Machine-learning estimates, not calculations

With estimated HSE, we obtain for a germanium-on-indium substitution neighboring a sulfur-on-oxygen substitution (GeIn–SO) in bixbyite In2O3 a binding energy (Ge_In^+ + S_O^6+ → (Ge_In–S_O)^7+, energy released on pairing) of -1.13 eV. With ML-predicted HSE, we obtain for a carbon-on-nitrogen substitution neighboring a lanthanum-on-gallium substitution (CN–LaGa) in wurtzite GaN (P6_3mc) (remark: shallow levels aren't counted) an E(0/+) - E_VBM of 0.57 eV. With surrogate HSE, we obtain for a gallium-on-nitrogen substitution neighboring a silicon-on-oxygen antisite defect (GaN–SiO) in sinoite (Si2N2O) (remark: shallow levels aren't counted) an E(2-/-) - E_VBM of 4.46 eV. With ML-HSE, we obtain for a germanium-on-lanthanum substitution neighboring a nitrogen-on-oxygen substitution (GeLa–NO) in rhombohedral LaAlO3 (remark: shallow levels aren't counted) an E(4-/2-) - E_VBM of 5.19 eV.